These calculated values have been blurred a little, so none is exact.

At the approximate HSE06 level, the metastable double acceptor level (-/2-) below Ec for Na_Zn-Hᵢ in zinc-blende ZnS is about 1.31 eV.
Density functional theory with approximate r2SCAN puts the energy barrier for three-dimensional migration for interstitial Cr diffusion in CaF₂ (Fm-3m, fluorite-type, q=+1, unpaired electrons: 5) (remark: r2SCAN's barrier changed by -0.31 eV from the smaller supercell to the larger, so it may not be converged in the cell's size) at about 1.48 eV.
Approximate HSE06 energy barrier for three-dimensional migration for interstitial Ar diffusion in Si (Fd-3m, diamond-cubic, q=0): 0.98 eV.
Based on approximate HSE06, the binding energy of the complex (positive if bound) for (As_Si–V_Si)• formed from As_Si• + V_Si× for As_Si-V_Si in diamond cubic Si (Fd-3m) is estimated at about 0.44 eV.
Result for V_Nb-mediated Mn_Nb diffusion in Nb (Im-3m, bcc), approximate r2SCAN level, Arrhenius activation energy for diffusion: about 3.3 eV.
